Machine-learning estimates, not calculations

{"compound": "monoclinic HfO2", "space_group": "P21/c", "system": "interstitial C next to interstitial F", "method": "ML-hybrid DFT (HSE06)", "binding energy (positive if they attract) (C_i(+2) + F_i(-1) → C_i–F_i(+1)) [eV]": 1.48}
{"compound": "h-BN", "space_group": "P63/mmc", "system": "Al on B's site next to F on N's site", "method": "ML-predicted hybrid DFT (HSE06)", "binding energy (positive if they attract) (Al_B(0) + F_N(-1) → Al_B–F_N(-1)) [eV]": 3.26}
{"compound": "anatase TiO2", "space_group": "I41/amd", "system": "complex of a vacant titanium site and a carbon atom occupying an oxygen lattice site", "method": "ML-estimated hybrid DFT (HSE06)", "binding energy (positive if they attract) (C_O(+4) + v_Ti(-4) → C_O–v_Ti(0)) [eV]": 3.66}
{"compound": "zinc-blende InP", "space_group": "F-43m", "system": "Ge on In's site next to interstitial Co", "method": "estimated hybrid DFT (HSE06)", "binding energy (positive if they attract) (Ge_In(+1) + Co_i(+1) + e⁻ → Ge_In–Co_i(+1)) [eV]": -0.3}
{"compound": "Si-I", "system": "complex of potassium at an interstitial site and chromium at an interstitial site", "method": "ML-predicted hybrid DFT (HSE06)", "binding energy (positive if they attract) (Cr_i(+1) + K_i(+1) → Cr_i–K_i(+2)) [eV]": -0.14}
{"compound": "ZnGaInO4", "space_group": "P2/m", "system": "complex of a zinc antisite on the gallium site and a tantalum atom occupying an indium lattice site, compositionally ordered alloy", "method": "ML-hybrid DFT (HSE06)", "binding energy (positive if they attract) (Ta_In(+2) + Zn_Ga(0) → Ta_In–Zn_Ga(+2)) [eV]": 0.14}
{"compound": "bixbyite In2O3", "system": "complex of a niobium atom occupying an indium lattice site and a potassium atom occupying an indium lattice site", "method": "estimated hybrid DFT (HSE06)", "binding energy (positive if they attract) (Fermi level at the conduction band's bottom) [eV]": 1.76}
{"compound": "wurtzite AlN", "system": "complex of a zinc atom occupying an aluminum lattice site and a sodium atom occupying an aluminum lattice site", "method": "estimated hybrid DFT (HSE06)", "binding energy (positive if they attract) (between neutral defects) [eV]": 0.52}
{"compound": "rutile SnO2", "system": "complex of a tungsten atom occupying a tin lattice site and a molybdenum atom occupying a tin lattice site", "method": "estimated hybrid DFT (HSE06)", "binding energy (positive if they attract) (Mo_Sn(+1) + W_Sn(+2) → Mo_Sn–W_Sn(+3)) [eV]": -0.54}
{"compound": "monoclinic ZrO2", "space_group": "P21/c", "system": "complex of cobalt at an interstitial site and a scandium atom occupying a zirconium lattice site", "method": "ML-hybrid DFT (HSE06)", "binding energy (positive if they attract) (Sc_Zr(0) + Co_i(+3) → Sc_Zr–Co_i(+3)) [eV]": 0.55}
{"compound": "alpha-quartz SiO2", "space_group": "P3221", "system": "Lu on Si's site next to interstitial Fe", "method": "surrogate hybrid DFT (HSE06)", "binding energy (positive if they attract) (Lu_Si(-1) + Fe_i(+1) → Lu_Si–Fe_i(0)) [eV]": 1.56}
{"compound": "4H-SiC", "space_group": "P63mc", "system": "B on C's site next to Pt on Si's site", "method": "ML-estimated hybrid DFT (HSE06)", "binding energy (positive if they attract) (between neutral defects) [eV]": 1.67}
{"compound": "theta-Al2O3", "system": "complex of cobalt at an interstitial site and an indium atom occupying an aluminum lattice site", "method": "ML-predicted hybrid DFT (HSE06)", "binding energy (positive if they attract) (In_Al(0) + Co_i(+2) → In_Al–Co_i(+2)) [eV]": 0.01}
{"compound": "cubic diamond (C)", "system": "complex of cobalt at an interstitial site and a silicon substitutional", "method": "surrogate hybrid DFT (HSE06)", "binding energy (positive if they attract) (between neutral defects) [eV]": 0.13}
{"compound": "A-type La2O3", "system": "complex of an oxygen interstitial and a manganese atom occupying a lanthanum lattice site", "method": "surrogate hybrid DFT (HSE06)", "binding energy (positive if they attract) (Mn_La(+1) + O_i(0) → Mn_La–O_i(+1)) [eV]": 0.34}
{"compound": "MgO", "space_group": "Fm-3m", "system": "I on O's site next to interstitial Fe", "method": "estimated hybrid DFT (HSE06)", "binding energy (positive if they attract) (I_O(+1) + Fe_i(+2) → I_O–Fe_i(+3)) [eV]": -0.59}
{"compound": "zinc-blende GaAs", "space_group": "F-43m", "system": "In on Ga's site next to P on As's site", "method": "surrogate hybrid DFT (HSE06)", "binding energy (positive if they attract) (In_Ga(0) + P_As(0) → In_Ga–P_As(0)) [eV]": 0.07}
{"compound": "ZnTe", "space_group": "F-43m", "system": "complex of a zirconium atom occupying a zinc lattice site and a silicon atom occupying a zinc lattice site", "method": "ML-hybrid DFT (HSE06)", "binding energy (positive if they attract) (Si_Zn(0) + Zr_Zn(+2) → Si_Zn–Zr_Zn(+2)) [eV]": 0.43}
{"compound": "zincblende SiGe", "system": "complex of a lithium atom occupying a silicon lattice site and a boron atom occupying a silicon lattice site, compositionally ordered alloy", "method": "surrogate hybrid DFT (HSE06)", "binding energy (positive if they attract) (B_Si(-1) + Li_Si(0) + h⁺ → B_Si–Li_Si(0)) [eV]": 0.41}
{"compound": "molybdenite (MoS2)", "space_group": "P63/mmc", "system": "complex of a hafnium atom occupying a molybdenum lattice site and a chlorine atom occupying a sulfur lattice site", "method": "ML-predicted hybrid DFT (HSE06)", "binding energy (positive if they attract) (Cl_S(+1) + Hf_Mo(-2) → Cl_S–Hf_Mo(-1)) [eV]": 1.37}
{"compound": "wurtzite BeO", "system": "complex of a titanium atom occupying a beryllium lattice site and a gallium atom occupying a beryllium lattice site", "method": "surrogate hybrid DFT (HSE06)", "binding energy (positive if they attract) (Ga_Be(+1) + Ti_Be(+2) → Ga_Be–Ti_Be(+3)) [eV]": -1.47}
{"compound": "ZrSiO4", "space_group": "I41/amd", "system": "Ga on Si's site next to a vacancy of Zr", "method": "estimated hybrid DFT (HSE06)", "binding energy (positive if they attract) (Ga_Si(-1) + v_Zr(-3) → Ga_Si–v_Zr(-4)) [eV]": -0.39}
{"compound": "rutile GeO2", "system": "complex of a strontium atom occupying a germanium lattice site and a magnesium atom occupying a germanium lattice site", "method": "ML-estimated hybrid DFT (HSE06)", "binding energy (positive if they attract) (Mg_Ge(-2) + Sr_Ge(-1) → Mg_Ge–Sr_Ge(-3)) [eV]": -0.07}
{"compound": "HfSiO4", "space_group": "I41/amd", "system": "complex of hydrogen at an interstitial site and a lanthanum atom occupying a hafnium lattice site", "method": "estimated hybrid DFT (HSE06)", "binding energy (positive if they attract) (La_Hf(0) + H_i(+1) → La_Hf–H_i(+1)) [eV]": 0.19}
{"compound": "β-Si3N4", "system": "complex of a rhenium atom occupying a silicon lattice site and a carbon atom occupying a silicon lattice site", "method": "estimated hybrid DFT (HSE06)", "binding energy (positive if they attract) (Fermi level at the valence band's top) [eV]": 0.19}
{"compound": "zinc-blende AlAs", "space_group": "F-43m", "system": "Ta on Al's site next to a vacancy of Al", "method": "surrogate hybrid DFT (HSE06)", "binding energy (positive if they attract) (Ta_Al(+1) + v_Al(-2) → Ta_Al–v_Al(-1)) [eV]": 1.71}
{"compound": "α-SnO", "space_group": "P4/nmm", "system": "complex of chlorine at an interstitial site and a lanthanum atom occupying a tin lattice site", "method": "surrogate hybrid DFT (HSE06)", "binding energy (positive if they attract) (between neutral defects) [eV]": 1.24}
{"compound": "β-Ga2O3", "system": "complex of lithium at an interstitial site and a zirconium atom occupying a gallium lattice site", "method": "ML-predicted hybrid DFT (HSE06)", "binding energy (positive if they attract) (Zr_Ga(+1) + Li_i(+1) → Zr_Ga–Li_i(+2)) [eV]": -0.39}
{"compound": "sinoite (Si2N2O)", "system": "complex of vanadium at an interstitial site and a nitrogen antisite on the oxygen site", "method": "ML-estimated hybrid DFT (HSE06)", "binding energy (positive if they attract) (Fermi level at the conduction band's bottom) [eV]": -0.27}
{"compound": "ZrHfO4", "space_group": "Pc", "system": "complex of sodium at an interstitial site and a germanium atom occupying a hafnium lattice site, compositionally ordered alloy", "method": "ML-hybrid DFT (HSE06)", "binding energy (positive if they attract) (Ge_Hf(0) + Na_i(+1) → Ge_Hf–Na_i(+1)) [eV]": 0.52}
{"compound": "zincblende ZnSe", "space_group": "F-43m", "system": "complex of a titanium atom occupying a zinc lattice site and a hafnium atom occupying a zinc lattice site", "method": "ML-hybrid DFT (HSE06)", "binding energy (positive if they attract) (Fermi level at mid-gap) [eV]": -0.12}
{"compound": "wurtzite GaN", "space_group": "P63mc", "system": "Ca on Ga's site next to Y on Ga's site", "method": "surrogate hybrid DFT (HSE06)", "binding energy (positive if they attract) (Ca_Ga(0) + Y_Ga(0) → Ca_Ga–Y_Ga(0)) [eV]": -0.01}